Learned estimates of DFT results for possibly hypothetical materials (not first-principles results):

1. Ag2HgSnTeS3 in Cm: ML-r2SCAN+rVV10 (remark: without LO-TO splitting) top optical phonon 335 cm-1
2. cubic CaO(100)/tetragonal TeO$_2$(101): ML-r2SCAN+rVV10 (remark: this method failed a lab check) work of separation 0.79 J/m²
3. Ba2PuTcO6 in Fm-3m: ML-r2SCAN+U estimated band gap 0.94 eV
4. CdFe2Te4 in R-3m: ML-HSE06 estimated band gap 0.00 eV
5. Nb$_2$Ag$_6$As$_5$(301) surface in I4/mmm: ML-RPBE adsorption energy of OH by RPBE -0.40 eV
6. tetragonal CdZnTe$_2$(112) [zincblende (110)]/cubic Fe$_3$Si(110): ML-r2SCAN+rVV10 (remark: this method failed a lab check) work of separation 1.62 J/m²
7. cubic LaRu$_2$(110)/tetragonal Cu$_2$HgSiTe$_4$(110): ML-r2SCAN+rVV10 (remark: this method failed a lab check) work of separation 2.40 J/m²
8. Sr$_4$Ca$_2$H$_{12}$Pd$_3$ in Pmm2: ML-r2SCAN static permittivity 15.6